## Fe6Al (P-1)
ML-r²SCAN results
imaginary part of the dielectric constant due to interband transitions at 2 eV: 17.9

## CoV₃Sc₂ (P6₃/mmc)
ML-r²SCAN results
absolute DOS spin polarization at E_F: 3.8 %

## Co₂FeV₂O₉H (P1)
ML-r2SCAN+U results
splitting between the lowest CB and the next like-spin CB: 0.02 eV

## cuprite Cu₂O(111) with a tetragonal AgAlSe₂(101) overlayer
ML-r2SCAN+rVV10 results
interfacial dipole energy: 0.21 eV

## Rb2Al2O3Cl2 (C2/m)
ML-r²SCAN results
predicted band-gap deformation potential dE_g/d ln V: -3.73 eV

## Pt₉FeSc₂ (P4/mmm)
ML-r²SCAN results
maximum Drude plasma frequency: 4.24 eV

## Zn₄LiSb₃O₁₂ (R3)
ML-r²SCAN results
longitudinal g_max: 28 mV m/N

## BaIrSbF (P4/nmm)
ML-r²SCAN results
elastic modulus c33: 92 GPa

## Ga₃Rh₄FeCa₂ (R3̄m)
ML-r²SCAN results
logarithmic volume derivative of the magnetic moment: 0.41

## TiPO₄F (C2/c)
ML-r²SCAN results
total intensity of the IR-active modes: 11361 km/mol

## R32 Ni3Se2(10-11) on Pnma GeSe(001)
ML-r2SCAN+rVV10 results
interfacial dipole energy: 0.15 eV

## K2SbAsS4 (Pc)
ML-r2SCAN and HSE06 results
maximum longitudinal piezoelectric coefficient d_33*: 14.4 pC/N

## C₇H₆CdN₄In₂ (P2₁/c)
ML-r2SCAN+rVV10 results
elastic modulus c11: 37 GPa

## YSc2HfS6 (R3)
ML-r²SCAN results
SOC-corrected cohesive energy: 5.63 eV atom⁻¹

## Ga₂Pd₄MgY (R3̄m), neutral Y vacancy defect, yttrium chemical potential at its upper limit
ML-r²SCAN results
total moment difference (final − initial): 0.00 Bohr magnetons

## Ga₂Au₄Hf (P4₂/mnm)
ML-r²SCAN results
localised surface plasmon Q factor (−ε_1/ε_2) for 633 nm light: 0.23

## ScGaIn₂SiTe₄ (P3̄m1)
ML-r2SCAN+rVV10 results
Young's modulus: 40.2 GPa

## Al₄FeNaO₈ (P2/m)
ML-r²SCAN results
F_vib(200 K): 76.5 meV/atom

## Sr2PdSi7 (P-4m2)
ML-r²SCAN results
width of the hyperbolic frequency range: 0.008 eV

## NbSc₁₄P (Cmmm)
ML-r²SCAN results
ρλ: 35.4 ×10⁻¹⁶ Ω m²

## TaAgRb₂S₄ (Fddd)
ML-r2SCAN+rVV10 results
Debye temperature: 158 K

## RuSmPb₂O₆ (C2/m)
ML-r²SCAN results
remark: 4f moments left out
lowest energy among non-FM spin configurations, referenced to FM: -37 meV per magnetic atom

## Ga2SeO6 (P42/mnm)
ML-r²SCAN results
energy distance from the lowest conduction band to the next: 2.21 eV

## Cd2CuF6 (Cmce)
ML-r²SCAN results
F_vib(200 K): 27.5 meV/atom